a-TaYO4/single-layer MoS2 heterojunction
functional: ML-r2SCAN with hybrid band edges
remark: a learned potential made the glass; this method failed a lab check
conduction band lineup (insulator measured from the semiconductor): 2.2 eV

a-P0.5In0.5O1.09N0.27/AlGaAs2 heterojunction
functional: ML-r2SCAN with hybrid band edges
remark: a learned potential made the glass; this method failed a lab check
conduction band lineup (insulator measured from the semiconductor): 0.0 eV

a-Si0.9Ge0.1O2/GaN heterojunction
functional: ML-r2SCAN with hybrid band edges
remark: a learned potential made the glass; this method failed a lab check
conduction band lineup (insulator measured from the semiconductor): 3.4 eV

a-PrYO3/Si heterojunction
functional: ML-r2SCAN with hybrid band edges
remark: a learned potential made the glass; this method failed a lab check; 4f levels left out
conduction band lineup (insulator measured from the semiconductor): 1.7 eV